# Machine-learning estimates for possibly hypothetical materials (not calculations)

At the ML-r2SCAN+rVV10 level, Rb3ScSiGeCl12 (P-1) shows a m_h* of 6.2 mₑ.
At the ML-r2SCAN, quasi-harmonic to first order level, Hf3Sn (Cmcm) shows a mean linear thermal expansion coefficient at 300 K from r2SCAN of 8.4 ×10⁻⁶ K⁻¹.
At the ML-r2SCAN level, Mn3In on amorphous Al2O3 (remark: a learned potential made the glass) shows a work of separation with slabs frozen at the interface geometry of 0.54 J m⁻².
At the ML-r2SCAN+rVV10 with HSE06 band edges level, Rh(001) in contact with Mg-terminated KMgF3(001) (cubic perovskite type) shows an electron injection barrier of 4.89 eV.